Approximate values from a learned model (not calculations).

With ML-DFT (r2SCAN), we obtain for Ru₃TiHfMg in P3m1 an interband part of Im ε(ω) at a photon energy of 1.5 eV of 15.7.
Calculations on PdSnAg₁₆La₃Sr₃ in R3m with ML-DFT (r2SCAN) yield an interband part of Im ε(ω) at a photon energy of 1.5 eV of 20.1.
With ML-DFT (r2SCAN), we obtain for Cr₃Al₉Mn₉Mg₃Ba₄ in P2₁/m an interband part of Im ε(ω) at a photon energy of 1.5 eV of 24.1.
With ML-r2SCAN+rVV10, we obtain for GaSc₂Sb in Cmcm an interband part of Im ε(ω) at a photon energy of 1.5 eV of 17.5.
Calculations on Pt₃B₂ in R3̄m with ML-DFT (r2SCAN) yield an interband part of Im ε(ω) at a photon energy of 1.5 eV of 18.6.
With ML-DFT (r2SCAN), we obtain for AuZr₄As in I222 an interband part of Im ε(ω) at a photon energy of 1.5 eV of 27.3.
Calculations on NiRh₃Al₄ in I4/mmm with ML-DFT (r2SCAN) yield an interband part of Im ε(ω) at a photon energy of 1.5 eV of 15.5.
With ML-r2SCAN+rVV10, we obtain for LaSbP in P4/nmm an interband part of Im ε(ω) at a photon energy of 1.5 eV of 6.4.